CaPtSeO6 [P-31c] by ML-r²SCAN + SOC → conduction-band spin-splitting coefficient α 0.0000 eV Å